1. Cl$_{5}$Na$_{2}$O$_{6}$Tb$_{3}$ (space group C2/m): ML-DFT-HSE06 clamped-ion dielectric permittivity ε(∞) 2.9
2. FeScSe$_{3}$ (space group Pnma): ML-r2SCAN and r2SCAN+rVV10 clamped-ion dielectric permittivity ε(∞) 13
3. BeO$_{4}$S (space group P3$_{1}$21): ML-DFT-r2SCAN ε$_{elec}$ from r2SCAN 2.4
4. Sr3N2 (space group Pmna): ML-DFT-r2SCAN clamped-ion dielectric permittivity ε(∞) 6.4
5. Ga$_{6}$SrTe$_{10}$ (space group C2): ML-DFT-r2SCAN ε$_{elec}$ from r2SCAN 8
6. Ba3Sr3Ge2S10 (space group Pc): ML-DFT-r2SCAN ε$_{elec}$ from r2SCAN 4.8
7. GaO$_{5}$TiY (space group Pbam): ML-DFT-r2SCAN clamped-ion dielectric permittivity ε(∞) 4.5
8. Cl$_{4}$Cs$_{2}$Pt (space group P4/mmm): ML-DFT-HSE06 clamped-ion dielectric permittivity ε(∞) 2.6
9. Na4Lu3F14 (space group P-1): ML-DFT-HSE06 clamped-ion dielectric permittivity ε(∞) 2.3
10. Be$_{3}$K$_{2}$Se$_{4}$ (space group P2/c): ML-r2SCAN and r2SCAN+rVV10 clamped-ion dielectric permittivity ε(∞) 4.3
11. La(SO4)Cl (space group P21/c): ML-DFT-HSE06 clamped-ion dielectric permittivity ε(∞) 3.0
12. CuMg2BS4 (space group I-4): ML-DFT-r2SCAN ε$_{elec}$ from r2SCAN 5.3
13. Ba6Sb3AsP4 (space group Pbam): ML-DFT-HSE06 clamped-ion dielectric permittivity ε(∞) 9
14. BaSrYGaS5 (space group P-1): ML-DFT-r2SCAN ε$_{elec}$ from r2SCAN 5.1
15. GeS$_{2}$Se$_{2}$Sr$_{2}$ (space group Ama2): ML-r2SCAN and r2SCAN+rVV10 clamped-ion dielectric permittivity ε(∞) 5.1
16. Fe$_{2}$O$_{5}$Ti (space group P2$_{1}$): ML-DFT-HSE06 clamped-ion dielectric permittivity ε(∞) 5.5